For comparison, I4/mcm Mo5AlB2 has an ML-estimated elastic constant C11 of 446 GPa.